# Surrogate-model predictions for materials that may not exist (not first-principles results)

[ML-HSE06 on a learned potential's paths] ordered BaHf0.125Zr0.75Ti0.125S3 in I4mm, interstitial Ba diffusion, ion charge: 2, path: the easiest: E_mig = 0.9 eV
[ML-r2SCAN+rVV10 with HSE06 band edges] 1L SnSe supported on Pt(110) (remark: this method failed a lab check): E_c − E_F at the interface = 0.7 eV
[ML-r2SCAN+rVV10] amorphous Si70Hf27Al3 oxide (remark: a learned potential made the glass): mass density ρ_m = 3.9 g/cm^3
[ML-HSE06 with spin–orbit coupling] junction between InSb0.0625As0.9375 and CdSe, (001) orientation, at the in-plane lattice constant of In0.125Al0.875Sb (remark: this method failed a lab check): valence band step from CdSe to InAs0.9375Sb0.0625 = 0.8 eV
[ML-HSE06 with spin–orbit coupling] junction between Ga0.1875Al0.8125As and Ga0.75In0.25P, (001) orientation, at the in-plane lattice constant of GaAs (remark: this method failed a lab check): conduction band step from Al0.8125Ga0.1875As to In0.25Ga0.75P = 0.0 eV
[ML-r2SCAN meta-GGA] MgO-ZrO2-Y2O3-La2O3 glass (molar ratio 64.7:19.7:8.7:6.9) (remark: a learned potential made the glass): ε(0) = 17
[ML-HSE06 on a learned potential's paths] Pa2TeO8 in Pnna, interstitial Pa diffusion, ion charge: 2, path: the easiest: E_mig = 2.2 eV
[ML-r2SCAN meta-GGA] Ca4Sb2O9 in P-1: shear modulus G = 67 GPa
[an ML model of a learned potential] amorphous As76Sr24 oxynitride with 7% N: ρ_mass = 4.0 g/cm^3
[ML-r2SCAN+rVV10 with HSE06 band edges] monoclinic As2Se3(010) covered by cubic V3Sb(100), coincidence cell 2 (remark: this method failed a lab check): E_c − E_F at the interface = 1.3 eV
[ML-r2SCAN+rVV10] amorphous Ge45Nb27Ti20Si8 oxide (remark: a learned potential made the glass): mass density ρ_m = 3.7 g/cm^3
[ML-r2SCAN meta-GGA] BiPu2Se3SBr2Cl in P-1, (10-2) surface: E_vac − E_VBM = 6.0 eV
[ML-r2SCAN+rVV10] Cs3GeP2 in P2_1/c, (10-1) facet, from the bulk band edges: E_vac − E_VBM = 1.7 eV
[ML-r2SCAN+rVV10] NdTeF in P4/nmm: shear modulus G = 42 GPa
[ML-HSE06 with spin–orbit coupling] junction between Mg0.875Hg0.125Te and Mg0.875Cd0.125Te, (110) orientation, at the in-plane lattice constant of CdTe (remark: this method failed a lab check): conduction band step from Hg0.125Mg0.875Te to Cd0.125Mg0.875Te = 0.2 eV
[ML-r2SCAN meta-GGA] Fe4GeTe in P-62m, (Fe_Ge + Ge_Fe) defect complex, charge: 0: swap energy ΔE_swap for two nearby atoms = 1.3 eV